Surrogate-model predictions

We ran ML-predicted DFT-HSE06 on a Ta_Hf-Li_Hf pair in monoclinic HfO₂ (space group P2₁/c) (remark: shallow levels aren't counted) and found that its (2-/3-) triple acceptor level above the valence band is 5.27 eV.